# Neural-network predictions

With ML-r²SCAN, we obtain for TaNb5Ga2Se3 (Cm) a plasma frequency of 2.30 eV.